Machine-learning estimates, not calculations

We ran ML-estimated HSE06 on a C–W defect pair (CHf–WHf) in m-HfO2 (remark: shallow levels aren't counted) and found that its (-/2-) CTL above the VBM is 4.28 eV.

We ran ML-predicted HSE06 on a B–Cu defect pair (B_Si–Cu_i) in low quartz (SiO2) (remark: shallow levels aren't counted) and found that its (+/0) CTL above the VBM is 2.74 eV.

When a Ca–Cl defect pair (CaC–ClC) in 4H-SiC (space group #186) is calculated with estimated HSE06 (remark: shallow levels aren't counted), the (3+/2+) CTL above the VBM is 0.77 eV.

When a Ca–vacancy defect pair (CaB–VB) in cubic BN is calculated with surrogate HSE06 (remark: shallow levels aren't counted), the (2-/3-) CTL above the VBM is 3.91 eV.